Q: What does ML-r2SCAN+U+rVV10 give for RbPbVH6 (P312)?
A: The m_e* is 1.86 m0.